Surrogate-model predictions

Task: estimate the ML-predicted r²SCAN result for Si-vacancy-assisted migration of Si-site Fe in carborundum (SiC) [P6_3mc] (4H, singly positive).
Answer: migration barrier 4.93 eV